Provenance: each value below was estimated by a machine-learned model emulating the named method, and none was calculated or measured. Some random noise has been added.

For Be on Si's site next to N on Si's site in diamond cubic Si (Fd-3m), the estimated HSE association energy for neutral pair from neutral constituents (positive = bound) is 1.79 eV.
The estimated HSE data give the association energy (neutral pair from neutral constituents, energy cost of separating the pair) for Sc on Si's site next to interstitial Na in diamond cubic Si (Fd-3m) as about 1.96 eV.
The table lists the estimated HSE binding energy E$_{b}$ for neutral defects (energy cost of separating the pair) for a complex of a substitutional N dopant and a substitutional Ru dopant in α-germanium as about 1.8 eV.
If you need the E_bind (positive if bound) for neutral pair from neutral constituents for substitutional gallium neighboring substitutional hafnium in α-germanium, estimated HSE gives 0.1 eV.
At the estimated HSE level, the binding energy (positive if they attract) (between neutral defects) for W on Si's site next to interstitial Fe in zinc-blende SiGe (F-43m, an ordered alloy) is 2.6 eV.
The predicted binding energy of the complex (energy cost of separating the pair) for neutral defects for As on Si's site next to interstitial Zr in zinc-blende SiGe (F-43m, an ordered alloy), using estimated HSE, is 0.2 eV.
For a system consisting of a complex of an As-on-Si substitution and a vanadium-on-Ge substitution in zinc-blende Si0.5Ge0.5 (ordered arrangement of the alloy atoms), the estimated HSE binding energy for neutral pair from neutral constituents (isolated defects minus complex) is 0.76 eV.
The binding energy (energy released on pairing) for neutral defects for the (Be_Ge–Cr_Ge) defect complex in zinc-blende Si₀.₅Ge₀.₅ (F-43m, No. 216, atomically ordered alloy), according to estimated HSE, is about 0.6 eV.
For interstitial F bound to the Bi3V complex in diamond cubic Si (Fd-3m), we find the estimated HSE trap binding energy (last interstitial only, all species neutral, positive if trapped) to be 2.3 eV.
The estimated HSE number for the vacancy-dopant cluster binding energy (amount by which the neutral cluster lies below all its isolated neutral parts) of the ZnAs3V complex in diamond-cubic Ge (Fd-3m) is 5.8 eV.
According to estimated HSE, the binding energy of the complex (neutral pair from neutral constituents, positive if bound) for a N–La defect pair (Nᵢ–La_Si) in zinc-blende Si₀.₅Ge₀.₅ (alloy with ordered site occupancy) equals about 1.7 eV.
Method: estimated HSE; property: interstitial-to-cluster binding energy; structure: an extra Mo atom between lattice sites attached to a complex of one vacancy and three In on adjoining lattice sites in diamond cubic elemental silicon (remark: all defects neutral); value: 1.5 eV.
The estimated HSE data give the total binding energy (fully separated minus clustered, neutral charge states throughout) for the vacancy-dopant cluster AsC3V in diamond-cubic germanium (Fd-3m, no. 227) as 1.7 eV.
Question: For one C atom in an interstitial position added to a vacancy decorated with one C on adjacent substitutional sites in diamond cubic Si (Fd-3m), what is the trap binding energy (last interstitial only, all species neutral, positive if trapped) in estimated HSE? Answer: about 4.9 eV.
Estimated interstitial trapping energy (energy before capture minus energy after, neutral charge states throughout) for a dopant-vacancy complex of composition Te3V in diamond-cubic Ge (Fd-3m) after capturing the Ti_i defect (estimated HSE): 1.38 eV.
Turning to the Ru–Zn complex (Ru_Si–Zn_i) in zinc blende Si0.5Ge0.5 (modeled as an ordered alloy), the estimated HSE binding energy Eb (neutral defects, positive means attraction) amounts to 1.7 eV.
